Surrogate-model predictions

1. KSmS2 (0001) [R-3m] on top of C (111) [Fd-3m]: estimated r2SCAN+rVV10 work of separation 0.66 J/m²
2. TaVO5 (101) [Pnma] on top of Bi2O2Se (112) [I4/mmm]: estimated r2SCAN+rVV10 work of separation 0.49 J/m²
3. LaCuO3 (01-12) [R-3c] on top of ZnS (110) [F-43m]: estimated r2SCAN+rVV10 (remark: this method failed a lab check: work of separation) work of separation 1.25 J/m²
4. ScGe (010) [Cmcm] on top of LaCuOSe (101) [P4/nmm]: estimated r2SCAN+rVV10 (remark: this method failed a lab check: work of separation) work of separation 1.51 J/m²
5. YAlO3 (001) [Pnma] on top of ScNiBi (110) [F-43m]: estimated r2SCAN+rVV10 work of separation 1.21 J/m²
6. ThNi2 (0001) [P6/mmm] on top of Sr3GeO (100) [Pnma]: estimated r2SCAN+rVV10 (remark: this method failed a lab check: work of separation) work of separation 1.83 J/m²
7. Pb (001) coating on MgSiN2 (100): estimated r2SCAN+rVV10 (remark: this method failed its lab check) work of separation 0.86 J/m²
8. LaPt2 (110) [Fd-3m] on top of PtSi (101) [Pnma]: estimated r2SCAN+rVV10 work of separation 3.11 J/m²
9. P4/mbm V3B2(100) on P-1 Nb2Se9(010): estimated r2SCAN+rVV10 (remark: this method failed a lab check: work of separation) work of separation 3.38 J/m²
10. TiRe (100) [Pm-3m] on top of BiSe2 (10-1) [C2/m]: estimated r2SCAN+rVV10 (remark: this method failed a lab check: work of separation) work of separation 3.37 J/m²
11. HfIr3 (100) [Pm-3m] on top of Cs2TeBr6 (100) [Fm-3m]: estimated r2SCAN+rVV10 (remark: this method failed a lab check: work of separation) work of separation 0.53 J/m²
12. ScGe2 (021) [Cmcm] on top of Bi2O2Se (103) [I4/mmm]: estimated r2SCAN+rVV10 (remark: this method failed a lab check: work of separation) work of separation 1.24 J/m²
13. Cd(0001) on GeO2(110) (rutile structure): estimated r2SCAN+rVV10 (remark: this method failed a lab check: a work of adhesion's change between two substrates) work of separation 0.7 J/m²
14. Fd-3m YIr2(100) on R-3m NaN3(01-12): estimated r2SCAN+rVV10 (remark: this method failed a lab check: work of separation) work of separation 0.98 J/m²
15. HfRu (111) [Pm-3m] on top of ThRh3 (111) [Pm-3m]: estimated r2SCAN+rVV10 work of separation 3.92 J/m²
16. Ta5Si3 (101) [I4/mcm] on top of ZnPtF6 (01-12) [R-3]: estimated r2SCAN+rVV10 (remark: this method failed a lab check: work of separation) work of separation 4.33 J/m²
17. Ni3N (10-11) [P6322] on top of Ni3Se2 (10-11) [R32]: estimated r2SCAN+rVV10 work of separation 2.48 J/m²
18. R-3c Ti2O3(0001) on P63mc PbI2(0001): estimated r2SCAN+rVV10 (remark: this method failed a lab check: work of separation) work of separation 0.2 J/m²
19. P63/mmc La(0001) on Im-3m Na(111): estimated r2SCAN+rVV10 work of separation 0.8 J/m²
20. Pm-3m NdCd(110) on I-42d AgAlS2(110): estimated r2SCAN+rVV10 (remark: this method failed a lab check: work of separation) work of separation 1.51 J/m²
21. AuZn (111) [Pm-3m] on top of Na3OCl (100) [Pm-3m]: estimated r2SCAN+rVV10 (remark: this method failed a lab check: work of separation) work of separation 1.42 J/m²
22. NbSi2 (0001) [P6222] on top of Ni (100) [Fm-3m]: estimated r2SCAN+rVV10 work of separation 4.99 J/m²
23. Ti3AlN (110) [Pm-3m] on top of RbSmSe2 (0001) [R-3m]: estimated r2SCAN+rVV10 (remark: this method failed a lab check: work of separation) work of separation 0.53 J/m²
24. CuZn(110) on C(111) (diamond structure): estimated r2SCAN+rVV10 (remark: this method failed its lab check) work of separation 1.35 J/m²